Estimates for ideal, clean interfaces

{"compound": "LaRu2(111)/CdTe(100)", "method": "ML-estimated r2SCAN+rVV10", "remark": "this method failed a lab check: work of separation", "work of separation [J/m²]": 1.93}
{"compound": "I-42d ZnSnP2(110) on Fm-3m Mg2Ge(110)", "method": "ML-estimated r2SCAN+rVV10", "work of separation [J/m²]": 1.38}
{"compound": "Nb2Se(001)/Mo3Ga(110)", "method": "ML-estimated r2SCAN+rVV10", "work of separation [J/m²]": 2.79}
{"compound": "Mg(0001)/ζ-Fe2N-type V2C(110)", "method": "ML-estimated r2SCAN+rVV10", "remark": "this method has passed no lab check, and failed one on pairs that react", "work of separation [J/m²]": 2.41}
{"compound": "CsCl(100)/Te(10-10)", "method": "ML-estimated r2SCAN+rVV10", "work of separation [J/m²]": 0.22}
{"compound": "ZrS2(0001)/BaBr2(001)", "method": "ML-estimated r2SCAN+rVV10", "work of separation [J/m²]": 0.26}
{"compound": "Cmcm LaRh(010) on Fm-3m Cu(100)", "method": "ML-estimated r2SCAN+rVV10", "work of separation [J/m²]": 2.31}
{"compound": "Mg(10-10)/LaRh2(110)", "method": "ML-estimated r2SCAN+rVV10", "work of separation [J/m²]": 2.5}